Compound, Symmetry, Case, Functional, Remark, Result
Zr3InTe2S3, "P212121, no. 19", -, ML-r2SCAN+rVV10, -, predicted energy band gap 0.00 eV
amorphous As12Se88, -, -, ML-hybrid DFT (HSE06), a learned potential made the glass, predicted energy gap excluding band tails 2.17 eV
Sn3GeO8 (105) surface, "I-42m, no. 121", -, ML-r2SCAN+rVV10, -, E_surf 1.59 J m-2
KAgFeBr4, I-4, -, ML-r2SCAN+U+rVV10, -, effective mass of a hole (m*h) 7.8 mₑ
PdTiCu2 (110) surface, "Fm-3m, no. 225", -, an ML model of the study of adsorption in HSE06 (starting from r2SCAN's structures), -, H adsorption energy (HSE06) -0.76 eV
CsNaMoO4·2H2O, "P212121, no. 19", -, ML-r2SCANh, without LO-TO splitting, highest optical phonon frequency at Γ 3442 cm⁻¹
CuTmO2, "P63/mmc, no. 194", -, ML-hybrid DFT (HSE06), 4f levels left out, predicted energy band gap 3.95 eV
"melt-quenched amorphous Ta–Ge–Sb–Se (7 at.% Ta, 3 at.% Ge, 3 at.% Sb and 87 at.% Se)", -, -, ML-r2SCAN with HSE06's shift, a learned potential made the glass; this method failed a lab check, predicted Tauc band gap 1.38 eV
Hf(0001) in contact with molybdenum disilicide-type MoSi2(110), -, -, ML-r2SCAN+rVV10, this method failed a lab check, W_sep 4.36 J m-2
Ti2ZnMgO6, "R3, no. 146", 300 K, ML-r2SCAN+U, -, lattice thermal conductivity κ_pure of isotopically pure material 6.4 W/mK
HfYCN (110) surface, "P4/mmm, no. 123", -, ML-DFT (r2SCAN), -, electron work function 3.22 eV
In2Au3La (0001) surface, "P63/mmc, no. 194", -, ML-DFT (r2SCAN), -, E_surf 0.83 J m-2
LaInS3, Cmc21, (010) surface, ML-r2SCAN+rVV10, -, ionisation energy 6.74 eV
HgCdSbBr, Pmma, (001) surface, ML-r2SCAN+rVV10, -, ionisation energy 5.63 eV
Cs3RbAu4, P63/mmc, "neutral Au vacancy, Au-rich", ML-DFT (r2SCAN), -, E_f 0.57 eV
amorphous Ta61Pt39 oxide, -, -, ML-r2SCAN+rVV10, a learned potential made the glass, tensile modulus 86 GPa